Neural-network predictions for real and hypothetical materials (not first-principles results).

Compound  Space group  System  Method  Remark  Result
monoclinic Lu$_2$Zr$_2$N$_3$  C2/m  $\mathrm{N_{i}}$ diffusion, path: the easiest  ML-r2SCAN on a learned potential's paths  -  migration barrier 1.23 eV
monoclinic ZnHg$_3$Se$_4$  P2/m  -  ML-hybrid DFT (HSE06)  -  predicted band gap 0.37 eV
amorphous Ta$_{23}$Ti$_{4.7}$Hf$_{1.8}$O$_{70.5}$  -  -  ML-DFT (r2SCAN)  a learned potential made the glass  static dielectric constant 20.2
In0.375Ga0.625As0.8125Sb0.1875/Zn0.0625Cd0.9375Se on InP(001)  -  -  ML-HSE06 with spin–orbit coupling  this method failed a lab check  hole barrier from the first layer into the second 0.95 eV
Ba$_3$As$_2$O$_8$(01-12)/cubic ZrO$_2$(110) junction  -  -  ML-r2SCAN+rVV10 with HSE06 band edges  -  valence offset (film less substrate) -1.06 eV
TiCr$_2$/ZnSe(001) Schottky junction  -  -  ML-DFT (r2SCAN)  -  interface energy 0.46 J/m²
CsKCu4P2Se8  C2/m  -  ML-r2SCAN+rVV10  -  hole mass 1.23 m_e
tetragonal Hf$_2$Au$_3$  I4/mmm  -  ML-r2SCAN+rVV10  -  formation energy -0.56 eV per atom